Compound	Method	Remark	Result
InGaSb (31.25% In)/InGaSb (25% In) heterojunction, coherently strained to (001)-oriented InP	ML-HSE06 + SOC	this method failed a lab check	hole barrier from In0.3125Ga0.6875Sb into In0.25Ga0.75Sb 0.02 eV
GaAs0.5625P0.125Sb0.3125/AlAs heterojunction, coherently strained to (001)-oriented InP	ML-HSE06 + SOC	this method failed a lab check	hole barrier from GaAs0.5625P0.125Sb0.3125 into AlAs 0.76 eV
InGaP (50% In)/In0.5Ga0.5As0.1875P0.8125 heterojunction, coherently strained to (001)-oriented AlP	ML-HSE06 + SOC	this method failed a lab check	hole barrier from In0.5Ga0.5P into In0.5Ga0.5As0.1875P0.8125 -0.17 eV
In0.0625Al0.8125Ga0.125As0.9375Sb0.0625/CdMgS (25% Cd) heterojunction, coherently strained to (001)-oriented Al0.5Ga0.5As	ML-HSE06 + SOC	this method failed a lab check	hole barrier from In0.0625Al0.8125Ga0.125As0.9375Sb0.0625 into Cd0.25Mg0.75S 2.09 eV
GaSb/Al0.625Ga0.375As0.4375Sb0.5625 on In0.875Ga0.125P(001)	ML-HSE06 + SOC	this method failed a lab check	hole barrier from GaSb into Al0.625Ga0.375As0.4375Sb0.5625 0.70 eV
Si0.15625Ge0.75Sn0.09375/SiGe (78.125% Ge) heterojunction, coherently strained to (001)-oriented Si0.875Ge0.125	ML-HSE06 + SOC	this method failed a lab check	hole barrier from Si0.15625Ge0.75Sn0.09375 into Si0.21875Ge0.78125 0.28 eV
AlGaAs (75% Al)/In0.5625Al0.4375As0.3125P0.6875 heterojunction, coherently strained to (110)-oriented GaAs0.25P0.75	ML-HSE06 + SOC	this method failed a lab check	hole barrier from Al0.75Ga0.25As into In0.5625Al0.4375As0.3125P0.6875 0.01 eV
In0.125Al0.5Ga0.375As0.9375P0.0625/In0.4375Al0.125Ga0.4375P on AlAs(001)	ML-HSE06 + SOC	this method failed a lab check	hole barrier from In0.125Al0.5Ga0.375As0.9375P0.0625 into In0.4375Al0.125Ga0.4375P 0.27 eV
InGaAs (43.75% In)/In0.3125Al0.375Ga0.3125As0.6875Sb0.3125 heterojunction, coherently strained to (001)-oriented GaAs0.5Sb0.5	ML-HSE06 + SOC	this method failed a lab check	hole barrier from In0.4375Ga0.5625As into In0.3125Al0.375Ga0.3125As0.6875Sb0.3125 -0.16 eV
InAlP (25% In)/ZnSSe (62.5% Se) heterojunction, coherently strained to (001)-oriented ZnS0.1875Se0.8125	ML-HSE06 + SOC	this method failed a lab check	hole barrier from In0.25Al0.75P into ZnS0.375Se0.625 0.28 eV
AlP0.6875Sb0.3125/In0.1875Al0.8125P on GaAs(001)	ML-HSE06 + SOC	this method failed a lab check	hole barrier from AlP0.6875Sb0.3125 into In0.1875Al0.8125P 0.71 eV
InAsP (25% P)/AlGaSb (87.5% Al) heterojunction, coherently strained to (001)-oriented GaAs0.375Sb0.625	ML-HSE06 + SOC	this method failed a lab check	hole barrier from InAs0.75P0.25 into Al0.875Ga0.125Sb -0.48 eV
InGaSb (50% In)/AlSb heterojunction, coherently strained to (001)-oriented In0.6875Ga0.3125As	ML-HSE06 + SOC	this method failed a lab check	hole barrier from In0.5Ga0.5Sb into AlSb 0.61 eV
InGaP (31.25% In)/InGaAs (6.25% In) heterojunction, coherently strained to (110)-oriented Ge	ML-HSE06 + SOC	this method failed a lab check	hole barrier from In0.3125Ga0.6875P into In0.0625Ga0.9375As -0.46 eV
Al0.125Ga0.875Sb/Si0.03125Ge0.96875 on GaAs(110)	ML-HSE06 + SOC	this method failed a lab check	hole barrier from Al0.125Ga0.875Sb into Si0.03125Ge0.96875 0.51 eV
ZnCdTe (12.5% Zn)/ZnCdTe (6.25% Zn) heterojunction, coherently strained to (001)-oriented CdSe0.75Te0.25	ML-HSE06 + SOC	this method failed a lab check	hole barrier from Zn0.125Cd0.875Te into Zn0.0625Cd0.9375Te -0.01 eV